# Estimates from a network trained on simulations for materials that may not exist (not simulated directly)

crystalline AlCr on top of a-ZrO<sub>2</sub>, with 2 interfacial O atoms per nm² / ML-r²SCAN (remark: a learned potential made the glass; this method failed a lab check) / effective gate work function φ<sub>m</sub>,eff 3.70 eV